{"compound": "RbBrF6", "space_group": "R-3", "system": "(14-50) surface", "method": "ML-r²SCAN", "surface energy [J/m2]": 0.11}
{"compound": "Al10Cd6Hg4S25", "space_group": "R3m", "method": "ML-r2SCAN and r2SCAN+rVV10", "static dielectric constant": 10.8}
{"compound": "Sn", "space_group": "Fd-3m", "system": "dilute solid solution of germanium", "method": "ML-r²SCAN", "heat of solution from its element [eV]": 0.32}
{"compound": "ML WSSe (S side down)/tantalum carbide (100) interface", "method": "ML-r2SCAN+rVV10 with HSE06 band edges", "remark": "this method failed a lab check", "electron barrier [eV]": 0.19}
{"compound": "Ge8Te7Se", "space_group": "R3m", "system": "point defect N_Te", "method": "ML-r2SCAN+rVV10 with HSE06 band edges", "remark": "further charges may be stable", "transition level above valence band (0/-1) [eV]": 0.00}
{"compound": "MgCoS2", "space_group": "P3m1", "method": "ML-r²SCAN", "hole mass [m_e]": 3.08}
{"compound": "AlAs0.1875Sb0.8125/In0.0625Al0.9375Sb heterojunction (substrate: In0.125Ga0.875Sb(110))", "method": "ML-HSE06+SOC", "remark": "this method failed a lab check", "hole barrier from the first layer into the second [eV]": -0.10}
{"compound": "Y4SiSe2", "space_group": "Cmcm", "method": "ML-r²SCAN", "shear modulus [GPa]": 37.2}
{"compound": "C10H11AuIN3", "space_group": "P-1", "method": "ML-r2SCAN+rVV10", "hole mass [m_e]": 3.8}
{"compound": "S50Sb46P4 glass", "method": "ML-r2SCAN+rVV10", "remark": "a learned potential made the glass", "density [g/cm³]": 4.30}
{"compound": "Fm-3m Ag(110) on P63mc AlN(10-10), fit 2", "method": "ML-r2SCAN+rVV10 with HSE06 band edges", "remark": "this method failed a lab check", "electron barrier [eV]": 3.10}
{"compound": "KSi2(OH)3", "space_group": "P21/m", "system": "(001) surface", "method": "ML-r²SCAN", "ionization energy [eV]": 6.00}
{"compound": "PuUAl2O8", "space_group": "Cm", "method": "ML-r²SCAN", "shear modulus [GPa]": 82}
{"compound": "cubic lithium oxide (111) with a cubic lutetium monosulfide (100) overlayer", "method": "ML-r2SCAN+rVV10 with HSE06 band edges", "remark": "this method failed a lab check", "electron barrier [eV]": 2.42}
{"compound": "Zr5Cr2Sb2As3P3", "space_group": "P4/nmm", "method": "ML-r²SCAN", "bulk modulus [GPa]": 112}
{"compound": "NiI2 bilayer", "method": "ML-r2SCAN+rVV10", "remark": "this method failed a lab check", "work of separation [J/m²]": 0.228}
{"compound": "Ta3Ga2C", "space_group": "P4132", "system": "(210) surface", "method": "ML-r²SCAN", "surface energy [J/m2]": 2.38}
{"compound": "tetragonal CuBS2(101) covered by cubic SrN2O6(111)", "method": "ML-r2SCAN+rVV10 with HSE06 band edges", "valence offset (film less substrate) [eV]": -4.14}
{"compound": "cubic lithium fluoride (100) with a tetragonal molybdenum disilicide (001) overlayer", "method": "ML-r2SCAN+rVV10 with HSE06 band edges", "remark": "this method failed a lab check", "electron barrier [eV]": 5.38}
{"compound": "orthorhombic antimony selenide (101) covered by cubic sodium telluride (111)", "method": "ML-r2SCAN+rVV10 with HSE06 band edges", "valence offset (film less substrate) [eV]": 0.52}
{"compound": "Zn3Hf/hafnium oxide gate stack", "method": "ML-r²SCAN", "remark": "a learned potential made the glass; this method failed a lab check", "effective work function [eV]": 3.66}
{"compound": "TlIn3Al4Cl16", "space_group": "P1", "method": "ML-HSE06", "estimated band gap [eV]": 4.71}
{"compound": "C10H10Br2Cu2N2", "space_group": "C2/m", "method": "ML-HSE06", "estimated band gap [eV]": 2.62}
{"compound": "AlO(OH)", "space_group": "Pnma", "method": "ML-r2SCAN+U", "remark": "without LO-TO splitting", "highest zone-center phonon frequency [cm-1]": 3099}
{"compound": "Na2SnTe2S", "space_group": "Cmc21", "system": "point defect F_S, under the most favorable growth conditions for the defect", "method": "ML-r2SCAN with HSE06 band edges", "remark": "further charges may be stable", "formation energy with Fermi level in mid gap [eV]": 1.25}
{"compound": "CaLaAu2", "space_group": "Cmmm", "method": "ML-r²SCAN", "estimated band gap [eV]": 0.00}
{"compound": "Ba0.5Ca0.5HfO3/Sr0.5Pb0.5SnO3 heterojunction (substrate: PbSnO3(001))", "method": "an ML model of a dielectric-dependent hybrid+SOC", "remark": "this method failed a lab check", "hole barrier from the first layer into the second [eV]": -0.91}
{"compound": "FeCuWO4", "space_group": "P-3", "method": "ML-r²SCAN", "hole mass [m_e]": 5.9}
{"compound": "Rb8Ni8BiAs7O32", "space_group": "P1", "method": "ML-HSE06", "estimated band gap [eV]": 3.87}
{"compound": "amorphous Nb57B33Hf10", "method": "ML-r²SCAN", "remark": "a learned potential made the glass", "formation energy [eV/atom]": -0.23}
{"compound": "ZnTaO3F", "space_group": "P-1", "system": "point defect Cr_Zn", "method": "ML-HSE06", "remark": "further charges may be stable", "transition level above valence band (0/-1) [eV]": 5.24}
{"compound": "La7Al14V2InCu2", "space_group": "R3m", "method": "ML-r²SCAN", "formation energy [eV/atom]": -0.43}